Machine-learning estimates, not calculations

Calculations on the +1 state of vacancy-assisted I on O sites (with V_O) in monoclinic ZrO2 with ML-r2SCAN yield a migration barrier of 3.01 eV.
With surrogate r2SCAN, we obtain for Nb_Zn–V_Zn pair with charge -1 in ZnO (P63mc) (wurtzite) a migration barrier of 1.68 eV.
With ML-estimated r2SCAN, we obtain for the Li_Ga–V_Ga complex, q = +1 in GaSb (zinc-blende) a migration barrier of 1.25 eV.
With ML-predicted r2SCAN, we obtain for the +1 state of interstitial Ru in TiO2 (anatase) a migration energy of 1.41 eV.